Surrogate-model predictions

o-HfO$_{2}$ (space group Pca2$_{1}$, orthorhombic), Sc$_\text{Hf}$-P$_\text{Hf}$ by ML-predicted HSE06 → binding energy (positive if they attract) (Fermi level at the host's own trapped hole's level) 0.5 eV